ML estimates for known or invented materials (not first-principles results)

ML-r2SCAN with HSE06's shift predicts that Sb62S20Se18 glass (remark: a learned potential made the glass; this method failed a lab check) has an estimated Tauc gap of 0.53 eV. ML-r2SCAN with HSE06's shift gives Si19Sb20Te61 glass (remark: a learned potential made the glass; this method failed a lab check) an estimated Tauc gap of 1.00 eV. ML-r2SCAN with HSE06's shift gives 35.6Al2O3-48.5SiO2-15.9Li2O glass (mol%) (remark: a learned potential made the glass; this method failed a lab check) an estimated Tauc gap of 6.17 eV. ML-r2SCAN with HSE06's shift predicts that amorphous As23Te23Se54 (remark: a learned potential made the glass; this method failed a lab check) has an estimated Tauc gap of 1.10 eV.